A fitted model's guesses for materials that may not exist (not first-principles results).

ML-r2SCAN+rVV10 run on Br1 Er1 O3 Ti1 [C2/m] finished: shear modulus = 41.2 GPa
ML-r2SCAN+rVV10 run on Nb6InBi [Pm-3] finished: shear modulus = 34.8 GPa
ML-r²SCAN run on Bi4 Ca1 O8 [Cm] finished: shear modulus = 30.4 GPa
ML-r²SCAN run on N7 Rh3 Sr7 Zn8 [Amm2] finished: shear modulus = 37.3 GPa
ML-r²SCAN run on As3 Bi1 Pd4 [Cmcm] finished: shear modulus = 25.3 GPa
ML-r2SCAN+rVV10 run on Tl4Cu2WSe3O19 [P21] finished: shear modulus = 18.7 GPa
ML-r²SCAN run on Al1 Cu2 Y1 [P6₃/mmc] finished: shear modulus = 45.1 GPa
ML-r2SCAN+U run on Ti3V2SnP4O20 [P-1] finished: shear modulus = 58 GPa
ML-r2SCAN+rVV10 run on Ge4 Sn1 [C2/m] finished: shear modulus = 42.1 GPa
ML-r2SCAN+U run on RbMnNa₂(PO₄)₃·2H₂O [C2/c] finished: shear modulus = 24.5 GPa
ML-r²SCAN run on Na4 Np3 S8 V1 [R3̄m] finished: shear modulus = 32.5 GPa
ML-r²SCAN run on Ti4N5 [Amm2] finished: shear modulus = 151 GPa
ML-r2SCAN+U run on Al7 La1 Mg4 O16 [P2/m] finished: shear modulus = 105 GPa
ML-r²SCAN run on Au16 Ga1 N36 Zr18 [P3m1] finished: shear modulus = 44.5 GPa
ML-r²SCAN run on Ga3 Ti1 W8 [Pmma] finished: shear modulus = 124 GPa
ML-r²SCAN run on La1 Lu1 Ni4 [F4̄3m] finished: shear modulus = 41.8 GPa